Machine-learning estimates, not calculations

With estimated r2SCAN+rVV10, we obtain for the Heusler Co2FeSi (110)/cubic MgAl2O4 (110) interface (remark: this method failed a lab check: work of separation) a W_sep of 1.7 J m-2.
Calculations on the cubic LaPd3 (111)/orthorhombic Ti3B4 (001) interface with estimated r2SCAN+rVV10 yield a W_sep of 2.6 J m-2.
With estimated r2SCAN+rVV10, we obtain for Imma BaAg2(112) on I4/mmm WSi2(101) a W_sep of 2.1 J m-2.
Calculations on the tetragonal Ni2B (101)/orthorhombic BaBr2 (001) interface with estimated r2SCAN+rVV10 (remark: this method failed a lab check: work of separation) yield a W_sep of 0.8 J m-2.
Calculations on the cubic NdB6 (111)/rhombohedral La4Ti3O12 (0001) interface with estimated r2SCAN+rVV10 (remark: this method failed a lab check: work of separation) yield a W_sep of 1.5 J m-2.
With estimated r2SCAN+rVV10, we obtain for the orthorhombic LaYO3 (001)/rhombohedral KHoS2 (10-14) interface a W_sep of 1 J m-2.
With estimated r2SCAN+rVV10, we obtain for the orthorhombic BiInO3 (100)/cubic CdS (110) interface a W_sep of 1 J m-2.
With estimated r2SCAN+rVV10, we obtain for the monoclinic PbTi3O7 (001)/chalcopyrite-type CuPN2 (110) interface a W_sep of 1.4 J m-2.